Calculated results with some random noise added

Within approximate hybrid DFT (HSE06), Si on Zr's site next to Y on Zr's site in monoclinic ZrO2 in P21/c (remark: some electrons of Si_Zr–Y_Zr(-3) may be the host's own; some electrons of Si_Zr(-2) may be the host's own) is found to have a binding energy Eb ((Si_Zr-Y_Zr)³⁻ from Si_Zr²⁻ + Y_Zr⁻, isolated defects minus complex) of -0.16 eV. Pt interstitial migration in LiTaO3 in R3c, no. 161 (rhombohedral, 2+ charge state) was studied in approximate DFT (r2SCAN), where its 3D migration barrier equals 1.64 eV. W interstitial migration in HfO2 in P2_1/c, no. 14 (monoclinic, 2+ charge state) was studied in approximate DFT (r2SCAN) (remark: The program warned of excitonic_instability at the lowest form or on the highest hop, so an electronic state may not be the lowest; At the highest saddle the closed shell isn't the lowest electronic state; If the spin changes on the way, to 2 unpaired electrons, the barrier in r2SCAN could be as low as 2.65 eV; If the spin changes on the way, to 2 unpaired electrons, the barrier in HSE06 could be as low as 2.78 eV), where its energy barrier for migration along [1 0 1] equals 3.36 eV. Hf on Al's site next to N on O's site in α-Al2O3 in R-3c was studied in approximate hybrid DFT (HSE06), where its binding energy Eb ((Hf_Al-N_O)²⁺ from Hf_Al⁺ + N_O⁺, isolated defects minus complex) equals -0.05 eV. Cd_Ga-V_Ga in wurtzite GaN was studied in approximate hybrid DFT (HSE06) (remark: Cd_Ga–v_Ga(0) can rearrange into a lower defect; the host may rearrange around Cd_Ga–v_Ga(0); Cd_Ga–v_Ga can rearrange into a lower defect), where its binding energy Eb (neutral defects, isolated defects minus complex) equals 1.08 eV. Hf_Al-Zr_Al in w-AlN was studied in approximate hybrid DFT (HSE06) (remark: at or just beyond a band edge in HSE06), where its transition level ε(−/2−) measured down from the CBM equals -0.58 eV. H_i-O_i in β-Ga2O3 was studied in approximate hybrid DFT (HSE06) (remark: the host may rearrange around H_i–O_i(0)), where its binding energy Eb (neutral defects, isolated defects minus complex) equals 1.59 eV. Within approximate hybrid DFT (HSE06), Ga_In-Si_In in bixbyite In2O3 is found to have a transition level ε(2+/+) measured from the VBM of 0.75 eV. Within approximate DFT (r2SCAN), He interstitial migration in Ti in P6_3/mmc, no. 194 (hcp) is found to have a 3D migration barrier of 0.59 eV. O_N-V_N in β-Si3N4 was studied in approximate hybrid DFT (HSE06) (remark: O_N–v_N(-2) has rearranged away from the named sites), where its transition level ε(−/2−) measured from the VBM equals 4.33 eV. O_C-O_C in 4H-SiC was studied in approximate hybrid DFT (HSE06), where its binding energy Eb (neutral defects, isolated defects minus complex) equals 0.95 eV. Within approximate hybrid DFT (HSE06), Cl interstitial migration in TiO2 in I4_1/amd, no. 141 (anatase, 1+ charge state) is found to have a migration barrier in the (0 0 1) plane of 0.83 eV. Be_B-O_N in hexagonal BN was studied in approximate hybrid DFT (HSE06), where its binding energy Eb (EF at the CBM, isolated defects minus complex) equals 1.76 eV. Within approximate hybrid DFT (HSE06), a vacancy of Cd next to a vacancy of Te in zinc-blende CdTe in F-43m is found to have a binding energy Eb ((V_Cd-V_Te)²⁺ from V_Cd⁰ + V_Te²⁺, isolated defects minus complex) of 0.88 eV. Within approximate hybrid DFT (HSE06), C_As-Si_Al in cubic AlAs is found to have a binding energy Eb ((C_As-Si_Al)⁰ from C_As⁻ + Si_Al⁺, isolated defects minus complex) of 0.31 eV. Within approximate DFT (r2SCAN), La migration by the interstitial mechanism in GaAs in F-43m (zinc-blende, charge +3) is found to have a 3D migration barrier of 1.29 eV.